| Compound | Symmetry | System | Theory | Remark | Result |
|---|---|---|---|---|---|
| interface between niobium nitride and silicon(111), with interfacial Ca | - | - | ML-r2SCAN with HSE06 band edges | this method failed a lab check | electron barrier 0.43 eV |
| P63/mmc AlTi4N3(0001) on I41/a BaWO4(001) | - | - | ML-r2SCAN+rVV10 with HSE06 band edges | this method failed a lab check | electron barrier 1.07 eV |
| strontium titanate (110)/tin dioxide (101) heterojunction | - | - | ML-r2SCAN+rVV10 with HSE06 band edges | - | valence offset (film less substrate) 0.34 eV |
| Yb4Zr10Ga2O29 | P3 | - | ML-hybrid DFT (HSE06) | - | electronic permittivity 4.17 |
| calcium fluoride (110)/gadolinium aluminate (001) heterojunction, lattice match 2 | - | - | ML-r2SCAN+rVV10 with HSE06 band edges | 4f levels left out | valence offset (film less substrate) -3.11 eV |
| AgBeGaSe3 | Cm | - | ML-DFT (r2SCAN) | - | electronic permittivity 6.98 |
| Ni2Ge3O8 | C2/m | neutral missing Ge atom (v(Ge)), in the germanium-rich limit | ML-DFT (r2SCAN) | - | defect formation energy 8.86 eV |
| Mg4TaV7Ru12(10-14) surface | P-3m1 | - | ML-DFT (r2SCAN) | - | surface energy 2.73 J/m2 |